crystal & method & remark & result \\
\hline
β-AlIn$_{0.25}$Ga$_{0.75}$O$_{3}$/β-Al$_{0.75}$In$_{0.5}$Ga$_{0.75}$O$_{3}$ interface, pseudomorphic on β-Al$_{0.25}$Ga$_{1.75}$O$_{3}$(010) & an ML model of a dielectric-dependent hybrid+SOC & this method failed a lab check & conduction-band edge of β-Al$_{0.75}$In$_{0.5}$Ga$_{0.75}$O$_{3}$ above that of β-AlIn$_{0.25}$Ga$_{0.75}$O$_{3}$ -0.70 eV \\
Ba$_{0.5}$Sr$_{0.5}$HfO$_{3}$/BaTiO$_{3}$ interface, pseudomorphic on LaAl$_{0.5}$Lu$_{0.5}$O$_{3}$(001) & an ML model of a dielectric-dependent hybrid+SOC & this method failed a lab check & conduction-band edge of BaTiO$_{3}$ above that of Ba$_{0.5}$Sr$_{0.5}$HfO$_{3}$ -2.05 eV \\
La0.5Bi0.5GaO3/K0.5Ag0.5TaO3 on SrTiO3(001) & an ML model of a dielectric-dependent hybrid+SOC & this method failed a lab check & conduction-band edge of K$_{0.5}$Ag$_{0.5}$TaO$_{3}$ above that of La$_{0.5}$Bi$_{0.5}$GaO$_{3}$ -1.00 eV \\
β-(In$_{0.25}$Ga$_{0.75}$)$_{2}$O$_{3}$/β-Al$_{1.25}$In$_{0.5}$Ga$_{0.25}$O$_{3}$ interface, pseudomorphic on β-In$_{0.5}$Ga$_{1.5}$O$_{3}$(010) & an ML model of a dielectric-dependent hybrid+SOC & this method failed a lab check & conduction-band edge of β-Al$_{1.25}$In$_{0.5}$Ga$_{0.25}$O$_{3}$ above that of β-In$_{0.5}$Ga$_{1.5}$O$_{3}$ 0.83 eV \\
PbSn$_{0.75}$Ti$_{0.25}$O$_{3}$/LaGa$_{0.75}$In$_{0.25}$O$_{3}$ interface, pseudomorphic on Ba$_{0.5}$Sr$_{0.5}$HfO$_{3}$(001) & an ML model of a dielectric-dependent hybrid+SOC & this method failed a lab check & conduction-band edge of LaGa$_{0.75}$In$_{0.25}$O$_{3}$ above that of PbSn$_{0.75}$Ti$_{0.25}$O$_{3}$ 1.17 eV \\
β-Al0.75In0.25GaO3/β-Al0.75In0.5Ga0.75O3 on β-Ga2O3(010) & an ML model of a dielectric-dependent hybrid+SOC & this method failed a lab check & conduction-band edge of β-Al$_{0.75}$In$_{0.5}$Ga$_{0.75}$O$_{3}$ above that of β-Al$_{0.75}$In$_{0.25}$GaO$_{3}$ -0.56 eV \\
β-Al$_{0.5}$In$_{0.25}$Ga$_{1.25}$O$_{3}$/β-(Al$_{0.375}$Ga$_{0.625}$)$_{2}$O$_{3}$ interface, pseudomorphic on β-Al$_{1.5}$In$_{0.25}$Ga$_{0.25}$O$_{3}$(010) & an ML model of a dielectric-dependent hybrid+SOC & this method failed a lab check & conduction-band edge of β-Al$_{0.75}$Ga$_{1.25}$O$_{3}$ above that of β-Al$_{0.5}$In$_{0.25}$Ga$_{1.25}$O$_{3}$ 0.62 eV \\
KTa$_{0.5}$Sb$_{0.5}$O$_{3}$/Sr$_{0.5}$Pb$_{0.5}$TiO$_{3}$ interface, pseudomorphic on Ba$_{0.5}$Sr$_{0.5}$Zr$_{0.5}$Ti$_{0.5}$O$_{3}$(001) & an ML model of a dielectric-dependent hybrid+SOC & this method failed a lab check & conduction-band edge of Sr$_{0.5}$Pb$_{0.5}$TiO$_{3}$ above that of KTa$_{0.5}$Sb$_{0.5}$O$_{3}$ -0.81 eV \\